A fitted model's guesses for known or invented materials (not calculations):

Ni1 Np1 S3 Tl1 (Cmcm)
functional: ML-r²SCAN
mean phonon frequency: 163 cm-1

Ca3 Pd4 Ta7 (C2/m)
functional: ML-r²SCAN
minimum plasma energy ħω_p: 1.81 eV